Estimates for ideal, clean interfaces

Calculations on hexagonal C (0001)/fcc Ni (111) with estimated r2SCAN+rVV10 yield an interface separation energy of 0.67 J/m^2.